Properties predicted by machine learning for possibly hypothetical materials (not simulated directly)

[ML-r²SCAN] YRh5SnGa2 (P4/mmm, no. 123): shear modulus G = 74 GPa
[ML-HSE06 + SOC] Al0.5Ga0.5As0.75P0.25/GaAs0.25P0.625Sb0.125 on Ge0.875Sn0.125(001) (remark: this method failed a lab check): VBO (first layer − the second layer) = -0.34 eV
[ML-r2SCAN+rVV10] tetragonal TiAl (001)/rhombohedral TlBiS2 (10-14) interface (remark: this method failed a lab check): work of separation (WoS) = 3.44 J/m²
[ML-r2SCAN+rVV10] Fe2P-type Pd2Si (11−21)/Os (0001) interface (remark: this method failed a lab check): interfacial cleavage energy = 4.04 J/m²
[ML-r²SCAN] Be49Ge17N10 (Cm, no. 8): B0 = 126 GPa
[ML-r2SCAN+rVV10] amorphous 66TiO2·29.3TeO2·4.7Ta2O5 (remark: a learned potential made the glass): energy of formation ΔEf = -2.66 eV atom⁻¹
[ML-r²SCAN] CoSc–a-Al2O3 interface, with 2 O/nm² at the interface (remark: a learned potential made the glass): unrelaxed W_sep = 3.41 J/m²
[ML-r2SCAN with HSE06's shift] amorphous Sb41S59 (remark: a learned potential made the glass; this method failed a lab check): predicted optical band gap (Tauc) = 1.76 eV
[ML-r²SCAN] Cs2AuRhO4 (P-3m1, no. 164): electron effective mass = 2.27 mₑ
[ML-r2SCAN+rVV10] Rb4ScPu3S8 (R-3m), neutral S vacancy, S-rich: defect formation enthalpy ΔHf = 4.72 eV
[ML-r2SCAN+rVV10 with HSE06 band edges] Se (P3121), As on Se's site, in the growth that favours it most (remark: further charges may be stable): formation energy (EF = Eg/2) = 0.60 eV
[ML-r²SCAN] K3IO5 (Cmcm, no. 63): shear modulus G = 20.3 GPa
[ML-HSE06 + SOC] Ga0.3125Al0.6875N/In0.1875Al0.4375Ga0.375N heterojunction on GaN(0001) (remark: this method failed a lab check): CBO (second layer − the first layer) = -0.89 eV
[ML-r2SCAN and r2SCAN+rVV10] Cs7As6Br4F3 (P2_1/c, no. 14): ε∞ = 3.46
[ML-HSE] YScCr2N4 (R-3m, no. 166): ε∞ = 9.0
[ML-r2SCAN+rVV10] Sn (100)/1L-α-In2Se3 (tetrahedral In down) contact: unrelaxed work of adhesion = 0.30 J/m²